# Learned estimates of DFT results

With ML-r2SCAN+rVV10, we obtain for Sr-terminated orthorhombic perovskite-type strontium hafnate (101) covered by cadmium(0001) (remark: this method failed a lab check) a reversible work per unit area to separate the interface into two free surfaces of 0.70 J m⁻².

With an ML model of a learned potential, we obtain for aluminum silicon oxynitride glass (Si/(Al+Si) = 0.43, N/(N+O) = 0.13) a volumetric mass density of 2.69 g/cm^3.

Calculations on BiF$_{6}$NO$_{2}$ (space group Cmmm, #65) with ML-r2SCAN+rVV10 yield an effective mass of holes of 5.5 mₑ.

With ML-r2SCAN+rVV10 with HSE06 band edges, we obtain for P63/mmc Ho(10-10) on P-4m2 InGaAs2(100) [zincblende (110)] (remark: this method failed a lab check; 4f levels left out) a Schottky barrier height for electrons of -0.03 eV.

Calculations on MgO$_{5}$Zr$_{2}$ (space group C2/c, #15) with ML-r²SCAN yield an E$_{f}$ of -3.50 eV/atom.

With ML-r²SCAN, we obtain for FeGa$_{3}$Nb$_{2}$ (space group P6$_{3}$/mmc, #194) a Drude plasma frequency of 2.09 eV.

Calculations on As on O's site in CaLa2PdO5 (space group P4/mbm) with ML-DD-RSH-CAM (remark: further charges may be stable) yield a transition level ε(-/0) measured from the VBM of 2.79 eV.

With ML-r²SCAN, we obtain for lanthanum aluminum silicon oxynitride glass (Al/(La+Al+Si) = 0.3, Si/(La+Al+Si) = 0.26, N/(N+O) = 0.16) (remark: a learned potential made the glass) a static dielectric constant of 15.6.

With ML-HSE06 + SOC, we obtain for the junction between Al$_{0.375}$Ga$_{0.625}$As$_{0.5625}$Sb$_{0.4375}$ and magnesium sulfide on a (001) In$_{0.6875}$Al$_{0.3125}$P substrate (remark: this method failed a lab check) a conduction band offset (MgS relative to Al$_{0.375}$Ga$_{0.625}$As$_{0.5625}$Sb$_{0.4375}$) of 0.13 eV.

Calculations on tetragonal indium(101) on top of trigonal CaO$_{2}$H$_{2}$(0001) with ML-r2SCAN+rVV10 with HSE06 band edges (remark: this method failed a lab check) yield a Schottky barrier height for electrons of 3.47 eV.

Calculations on S$_{0.57}$Si$_{0.24}$Te$_{0.12}$Se$_{0.07}$ glass with ML-HSE06 (remark: a learned potential made the glass) yield an estimated bandgap without tail states of 2.65 eV.

Calculations on a boron substitutional on oxygen (BO) in La$_{3}$O$_{6}$Y (space group R$\bar{3}$, #148) with ML-r2SCAN with HSE06 band edges (remark: further charges may be stable) yield a transition level ε(-/0) measured from the VBM of 3.75 eV.